Estimates, from a fitted model

Columns: ML-estimated bandgap [eV]; ML-estimated modulus of rigidity [gigapascals]; ML-estimated enthalpy of formation ΔH_f [eV/atom]
Mg2AsCl2 2.67, 23.2, -1.6
Hg0.8Ag0.2S 1.44, 14.2, -0.23
BaAg2Ge0.2Si0.8Se4 1.76, 15.8, -0.9
AlPrS3 2.73, 39.6, -1.9
Cd0.06OZn0.94 3.05, 42.1, -1.8
Rb2TiAg2Se4 1.90, 12.4, -1.0
Cs2V3Tl3S9F2 1.70, 9.4, -1.2
La(InO2)3 3.24, 60, -2.4
Ca1.84Sr0.16ZrO4 5.69, 73, -3.6
CuAl0.2In0.8S2 1.70, 27.5, -0.69
SrNb2N4 1.45, 96, -1.2
Ca2H8S3N2O12 7.05, 16.9, -1.5
InN0.9Rh0.1 1.20, 59, -0.11
Sr3CrCo3Se3O6 0.93, 38.9, -1.9
manganese dihydride 2.95, 45.2, -0.12
CsDy2Ag3Se5 1.76, 22.0, -1.3
Ba3Mo0.95W0.05NbO8.5 3.38, 39.1, -3.0
Na3AlSb2 1.13, 12.2, -0.46
Ba1.94Ca0.06ZnWS6 1.81, 22.7, -1.4
La4InAsS9 2.26, 27.1, -1.8
BiOBr0.96I0.04 (P4/nmm) 2.51, 22.3, -1.2
Zn2Fe3Cu3S8 (F-43m) 1.04, 24.8, -0.62
Na2Ce(PO4)2 2.59, 32.3, -2.9
Ba3Ag14GeO12 1.80, 18.4, -0.9
K3Tb1.2B0.8As3O12 4.96, 29.2, -2.3
Cr2P3O12 2.13, 46.8, -2.3
Lu0.5VIn0.5O4 3.19, 47.3, -2.7
Hg5AlHoTe8 0.76, 15.1, -0.46
Cu0.947Mg0.053O 1.50, 38.3, -0.9
TbBiMo2O9 2.86, 34.5, -2.3
K1.25Rb0.75La2Sb2S9 2.18, 15.0, -1.3
Sb2Te2.62S0.38 0.37, 18.8, -0.14